Estimates, from a fitted model

For each compound: ML-estimated E_g [electron volts]; ML-estimated average atomic volume [Å³]
BrNa9O25Te6Zn3 is 3.67 13.3
Ga₂In₂S₉SiTa₂ is 1.45 23
AgLaZnSe₃ is 1.90 24
Gd2NiO4 (I4/mmm) is 3.29 12.4
Li₂PbWSe₆ is 1.44 25
TlEuGeS₄ is 1.75 25
Ag₃Zn(BO₂)₅ is 3.28 10.7
Ba0.98Sr0.02Cl2 is 7.79 30
Pb0.88Ba0.12Cu2O2 is 1.95 15.5
Cl2NiH8O12 is 5.17 9.7
Cs₃BAs₂ is 1.90 39
K₂Nb₃Ga₄Cl₂₉ is 3.04 28
NaYb(AsS₃)₂ is 1.66 23
SnZr₂Se₆ is 0.97 26
InAs₀.₁₂Sb₀.₈₈ is 0.14 33
LaCuIN is 2.42 22